ML-DFT (r2SCAN) predicts that Ca3Fe2B6Ir7Os3Rh2 in P1 has a resistivity times mean free path of 26.3 ×10⁻¹⁶ Ω m².